Ac₂Sr₂O₅ in contact with single-layer WSe₂ by ML-r2SCAN with hybrid band edges (remark: a learned potential made the glass; this method failed a lab check) -> electron barrier 2.5 eV
amorphous Nb0.9Dy0.1O1.75N0.44 on GaAs by ML-r2SCAN with hybrid band edges (remark: a learned potential made the glass; this method failed a lab check; 4f levels left out) -> electron barrier 0.3 eV
Be₀.₅Hf₀.₅O₀.₉₁N₀.₃₉ in contact with InAlAs₂ by ML-r2SCAN with hybrid band edges (remark: a learned potential made the glass; this method failed a lab check) -> electron barrier 1.6 eV
amorphous Ge0.7Ti0.3O2 on monolayer MoS2 by ML-r2SCAN with hybrid band edges (remark: a learned potential made the glass; this method failed a lab check) -> electron barrier 1.1 eV
ErScO₃ in contact with single-layer MoS₂ by ML-r2SCAN with hybrid band edges (remark: a learned potential made the glass; this method failed a lab check; 4f levels left out) -> electron barrier 3.3 eV
Bi₀.₉Ga₀.₁O₁.₅ in contact with GaN by ML-r2SCAN with hybrid band edges (remark: a learned potential made the glass; this method failed a lab check) -> electron barrier 0.3 eV
CaHfO₃ in contact with single-layer WSe₂ by ML-r2SCAN with hybrid band edges (remark: a learned potential made the glass; this method failed a lab check) -> electron barrier 2.7 eV
B₀.₉Zn₀.₁O₁.₄₅ in contact with InAs by ML-r2SCAN with hybrid band edges (remark: a learned potential made the glass; this method failed a lab check) -> electron barrier 5.1 eV
amorphous LaYO3 on monolayer WS2 by ML-r2SCAN with hybrid band edges (remark: a learned potential made the glass; this method failed a lab check) -> electron barrier 3.4 eV
amorphous Ga0.9Sc0.1O0.91N0.39 on GaN by ML-r2SCAN with hybrid band edges (remark: a learned potential made the glass; this method failed a lab check) -> electron barrier 0.2 eV
Sr₀.₇B₀.₃O₁.₁₅ in contact with GaN by ML-r2SCAN with hybrid band edges (remark: a learned potential made the glass; this method failed a lab check) -> electron barrier 1.8 eV
Zr₀.₈Mg₀.₂O₁.₅₄N₀.₁₇ in contact with single-layer MoS₂ by ML-r2SCAN with hybrid band edges (remark: a learned potential made the glass; this method failed a lab check) -> electron barrier 2.1 eV